## tetragonal Cu1 Li1 O2 (112) (P-4m2, tetragonal)
ML-r2SCAN+U results
ionization energy: 6.21 eV

## monoclinic As2 O2 S4 Sc2 Sr1 (211) (Pc, monoclinic)
ML-GGA-PBEsol results
ionization energy: 4.82 eV

## orthorhombic O7 P2 V1 (010) (Fdd2, orthorhombic)
ML-r²SCAN results
ionization energy: 7.54 eV

## hexagonal N2 Si1 Sr1 (20-23) (P63/mmc, hexagonal)
ML-r²SCAN results
ionization energy: 2.74 eV